formula	symmetry	theory	K0 [GPa]
Ag3AcGeSeO4	P-1	ML-r²SCAN	73
Na13As7P7Ir21Pb2	I4/mmm	ML-r²SCAN	87
NbBiO5	Cc	ML-r²SCAN	89
Tb2NbNi3Sb4	P-4m2	ML-r²SCAN	110